ML estimates for possibly hypothetical materials (not calculations).

With ML-DFT (r2SCAN), we obtain for the crystalline Ni3Al/a-HfO2 interface, with 2 O/nm² at the interface (remark: a learned potential made the glass) an ideal work of separation with unrelaxed surfaces of 2.50 J/m^2.

With ML-DFT (r2SCAN), we obtain for B2P2O7F2 in P-3 (remark: without LO-TO splitting) an ω_max(Γ) of 1285 1/cm.

With ML-RPBE, we obtain for the (110) surface of Ta4AsB in P4/mcc an adsorption energy of atomic hydrogen at the GGA-RPBE level of -0.91 eV.

Calculations on Ge15H12N6O3Zn in P-1 with ML-r2SCAN+rVV10 yield a valence-band hole effective mass of 1.75 m_0.

With ML-r2SCAN+rVV10, we obtain for Bi(0001) on NbC(110) (rock salt structure) (remark: this method failed a lab check) an ideal work of separation of 1.53 J/m^2.

With ML-DFT (r2SCAN), we obtain for B2CaNi7Sr2 in R-3m a r2SCAN plasma frequency of 2.17 eV.

With ML-r2SCAN+rVV10, we obtain for bilayer Li2WS4 (remark: this method failed a lab check) a W_sep of 0.179 J/m^2.

Calculations on a calcium selenite(10-1) slab in P21/c (from the bulk band edges) with ML-DFT (r2SCAN) yield an ionization potential of 6.61 eV.